Estimated by a model fitted to DFT

## KTaO3(110) on SrCN2(11-20)
estimated r2SCAN+rVV10 results
W_sep: 0.77 J/m2

## TaMoN(001) on BaSe(100)
estimated r2SCAN+rVV10 results
remark: this method failed a lab check: work of separation
W_sep: 0.75 J/m2

## Al3Sc(111) on top of Ta-terminated TaN(0001) (ε-TaN structure)
estimated r2SCAN+rVV10 results
remark: this method has passed no lab check, and failed one on pairs that react
W_sep: 4.44 J/m2

## TaC(100) on Ta2GaC(0001)
estimated r2SCAN+rVV10 results
W_sep: 4.01 J/m2

## P6/mmm VB2(10-11) on Pm-3m LaMg(110)
estimated r2SCAN+rVV10 results
W_sep: 2.7 J/m2

## Fm-3m HoTe(100) on F-43m AlSb(110)
estimated r2SCAN+rVV10 results
remark: this method failed a lab check: work of separation
W_sep: 0.9 J/m2

## rhombohedral BaTiO3(11-20) on RbGeI3(100)
estimated r2SCAN+rVV10 results
W_sep: 0.48 J/m2

## TiO2(101) (I4_1/amd) on ZnGeN2(010)
estimated r2SCAN+rVV10 results
W_sep: 1.09 J/m2